| formula | space group | system | functional | remark | result |
|---|---|---|---|---|---|
| amorphous 64.7TiO2–19.8Nb2O5–15.6SiO2 (mol%) | - | - | ML-r2SCAN+rVV10 | a learned potential made the glass | formation energy per atom -3.08 eV/atom |
| Co58Cr24Zr18 metallic glass | - | - | ML-r²SCAN | a learned potential made the glass | mass density ρm 7.76 g/cm^3 |
| 1L PbI2 in contact with Pb(100) | - | - | ML-r2SCAN+rVV10 with HSE06 band edges | this method failed a lab check | n-type SBH -0.24 eV |
| RhSrAs | I4_1md | - | ML-r²SCAN | - | shear modulus μ 32.1 GPa |
| InAg5F8 | C2 | - | ML-r²SCAN | without LO-TO splitting | ω_max(Γ) 463 cm⁻¹ |
| Ca2Ni3IrP4 | P-4m2 | - | ML-r²SCAN | - | enthalpy of formation -0.87 eV/atom |
| amorphous Si88Ca12 at 1.889 g/cm³ | - | - | ML-r2SCAN+rVV10 | a learned potential made the glass | Young's modulus (Y) 73 GPa |
| I4/mcm CuAl2(101) on Fm-3m SrF2(111) | - | - | ML-r2SCAN+rVV10 with HSE06 band edges | this method failed a lab check | n-type SBH 2.47 eV |
| hexagonal MoN(11-20) deposited on wolframite-type InNbO4(010) | - | - | ML-r2SCAN+rVV10 with HSE06 band edges | this method failed a lab check | n-type SBH 0.83 eV |
| Ag7Cu7In8Al8K2S32 | P-1 | T = 300 K | ML-r²SCAN | - | isotopically pure κph 0.68 W/(m·K) |
| ZnHgMg2Te4 | I-42m | - | ML-r²SCAN | without LO-TO splitting | ω_max(Γ) 260 cm⁻¹ |
| film of tetragonal Bi2O2Se(101) on cubic ZnTe(110) | - | - | ML-r2SCAN+rVV10 with HSE06 band edges | - | valence band offset of Bi2O2Se with respect to ZnTe -0.65 eV |